cubic PtBP (space group F-43m) / ML-r2SCAN / root-mean-square Fermi velocity 5.0 ×10⁵ m/s
tetragonal Ti-W-Zn compound Ti4WZn3 (space group P4/mmm) / ML-r2SCAN / root-mean-square Fermi velocity 2.7 ×10⁵ m/s
CaSi4Ge2 (space group P2/m) / ML-r2SCAN / root-mean-square Fermi velocity 4.8 ×10⁵ m/s
YTi2AsN (space group Cmcm) / ML-r2SCAN / root-mean-square Fermi velocity 3.2 ×10⁵ m/s
Sc7Nb (space group R-3m) / ML-r2SCAN / root-mean-square Fermi velocity 1.9 ×10⁵ m/s
tetragonal aluminum silicide (Al2Si3) (space group P-4c2) / ML-r2SCAN / root-mean-square Fermi velocity 4.5 ×10⁵ m/s
trigonal Ca-Rh-Ni compound CaRh2Ni3 (space group P-3m1) / ML-r2SCAN / root-mean-square Fermi velocity 2.9 ×10⁵ m/s
monoclinic Y6TeSe2S3 (space group C2/m) / ML-r2SCAN+rVV10 / root-mean-square Fermi velocity 4.8 ×10⁵ m/s